| formula | theory | estimated band gap Eg of ZnTe [eV] |
|---|---|---|
| ZnTe/Zn0.5Mg0.5Se0.5Te0.5 on GaAs(110) | ML-HSE06+SOC | 1.33 |